Task: estimate the ML-DFT (r2SCAN) result for As in Cu at 650 K.
Answer: free energy of solute segregation to grain boundaries -0.60 eV

Q: What does ML-r2SCAN+U give for bismuth tungsten oxide (Bi3WO7) (space group #5)?
A: The hole effective mass m_p* is 4.5 m_0.

Q: What does ML-DFT (r2SCAN) give for a-W0.73Ti0.19Al0.08 (remark: a learned potential made the glass)?
A: The mass per unit volume is 14.89 g/cm3.

Task: estimate the ML-RPBE result for a (112)-oriented surface of barium magnesium oxide (BaMg2O3) (space group #115).
Answer: *CO adsorption energy ΔE from RPBE -0.65 eV

Task: estimate the ML-DFT (r2SCAN) result for Li4PbGeO6 (space group #5).
Answer: bulk modulus B 98 GPa

Task: estimate the ML-DFT (r2SCAN) result for the Mo3P–Si(111) interface, with As segregated at the interface.
Answer: specific interface energy γ_i 0.76 J/m2

Q: What does an ML model of a dielectric-dependent hybrid + spin-orbit coupling give for the LaInO3/La0.5Bi0.5Sc0.5Lu0.5O3 interface, pseudomorphic on SrZrO3(001) (remark: this method failed a lab check)?
A: The valence-band offset (LaInO3 minus La0.5Bi0.5Sc0.5Lu0.5O3) is -0.53 eV.

Task: estimate the ML-r2SCAN+rVV10 result for Ca2Na2NiO2Se2 (space group #164).
Answer: bulk modulus B 66 GPa

Task: estimate the ML-DFT (r2SCAN) result for O solute in Al at 550 K.
Answer: free energy of solute segregation to grain boundaries -0.33 eV

Q: What does ML-r2SCAN and r2SCAN+rVV10 give for ordered CdTe0.75Se0.25 (space group #31)?
A: The electronic part of the relative permittivity (ε_el) is 7.11.

Task: estimate the ML-DFT (r2SCAN) result for lithium gallium bromide (LiGaBr4) (space group #14).
Answer: electronic part of the relative permittivity (ε_el) 3.21

Task: estimate the ML-DFT (r2SCAN) result for an isolated Y impurity in Zr (space group #194).
Answer: E_sol relative to the pure solute element 0.35 eV

Task: estimate the ML-r2SCAN+rVV10 result for tetragonal HfSiS(001) on top of tetragonal TiGa3(112) (remark: this method failed a lab check).
Answer: separation work 0.86 J/m2

Q: What does ML-DFT (r2SCAN) give for vanadium niobium germanide (V2Nb3Ge3) (space group #63)?
A: The intraband plasma frequency is 2.45 eV.

Q: What does ML-DFT (r2SCAN) give for a (311)-oriented surface of LaHO (space group #216)?
A: The IP is 4.66 eV.

Q: What does ML-DFT (r2SCAN) give for intermetallic Ca4Hf2In6Au3 (space group #164)?
A: The intraband plasma frequency is 2.84 eV.